Output of a DFT surrogate for materials that may not exist (not first-principles results):

With ML-r²SCAN shifted to the HSE06 gap, we obtain for ZrTiMn4O8 (Pbcm) an energy at which direct absorption first reaches 10 per micrometre of 3.54 eV.